None of the values below was calculated or measured; each is a machine-learned estimate of what the named method would yield. Some random noise has been added.

We consider the interface between Au(111) and rock salt-type HfN(110) containing B at 2/3 monolayer coverage (remark: not checked against measurements), for which the ML-predicted r2SCAN impurity-modified work of separation is about 2.0 J/m2.
Our ML-predicted r2SCAN+rVV10 estimate of the film-substrate work of separation (including relaxation, with the impurity remaining on the surface where it is more stable) for Co(0001) on fluorite-type CaF2(111) with a sheet density of 9.2e14 Ti atoms per cm² trapped beneath the film (remark: this method failed a lab check: a work of adhesion's change between two substrates) is 1.0 J/m².
For Ir(111) on ZrO2(101) (tetragonal zirconia structure) with Si impurities at 1.1e15 cm⁻² between them (remark: this method failed a lab check: a work of adhesion's change between two substrates), ML-predicted r2SCAN+rVV10 gives the separation energy per unit area (after relaxation, impurity kept on the side that minimizes the energy) as 1.67 J/m².
The relaxed separation work (lower of the values for leaving the impurity on the film or on the substrate) that ML-predicted r2SCAN assigns to the Cr(110)/N-ended Ti3AlN(001) (antiperovskite structure) stack with H at a dose of 6.9e14 cm^-2 between the layers (remark: not checked against measurements) is about 3.09 J/m².
For the Ce(111)/C54-type TiSi2(111) stack with C at an areal density of 13.4 nm^-2 between the layers (remark: this method has passed no lab check, and failed one on pairs that react), the relaxed work of separation (impurity left on the energetically preferred surface) expected from ML-predicted r2SCAN+rVV10 is 1.68 J/m².
For a system consisting of the Pt(001)/rock salt-type MgO(110) stack with B at 9.4 atoms per nm² between the layers (remark: not checked against measurements), the ML-predicted r2SCAN work of separation (relaxed separated slabs minus the joined interface, per unit area, with the impurity on its preferred side) is 2.18 J/m².
Estimated interfacial work of separation for Ga(010) on CoSi(001) (FeSi structure) with 13.6 atoms/nm² of S where the two meet (remark: not checked against measurements) (ML-predicted r2SCAN): 1.3 J/m².
The ML-predicted r2SCAN+rVV10 number for the relaxed work of separation of Pt(111) in contact with PtCoO2(01-12) (delafossite structure) across an interface containing Si at a coverage of 0.13 ML (remark: this method has passed no lab check, and failed one on pairs that react) is 2.0 J/m².
For the TiN(001)/TiO2-ended cubic perovskite-type SrTiO3(001) boundary decorated with a sheet density of 4.0e14 N atoms per cm² (remark: this method failed a lab check: a work of adhesion's change between two substrates), the interfacial work of separation at the ML-predicted r2SCAN+rVV10 level of theory is 1.22 J/m2.
